Machine-learning estimates, not calculations

cubic Nb3Ge(100)/rock-salt NaI(100) stack | ML-r²SCAN+rVV10 (remark: this method failed a lab check: work of separation) | W_sep 0.61 J/m²
hexagonal PtSn(10-11)/cubic LaSe(100) stack | ML-r²SCAN+rVV10 | W_sep 2.06 J/m²
bcc W(110)/trigonal SiTe2(01-11) stack | ML-r²SCAN+rVV10 | W_sep 3.18 J/m²
α2-Ti3Al(0001)/trigonal SiTe2(0001) stack | ML-r²SCAN+rVV10 | W_sep 2.56 J/m²
cubic ZrRh3(100)/orthorhombic PtGe2(101) stack | ML-r²SCAN+rVV10 | W_sep 3.81 J/m²
tetragonal Ba2ZrO4(001)/tetragonal Rb2HgO2(001) stack | ML-r²SCAN+rVV10 | W_sep 0.89 J/m²
cubic TiC(100)/cubic RuAl(111) stack | ML-r²SCAN+rVV10 | W_sep 3.25 J/m²
cubic Rb2PtCl6(111)/hexagonal SrIn2P2(0001) stack | ML-r²SCAN+rVV10 | W_sep 0.68 J/m²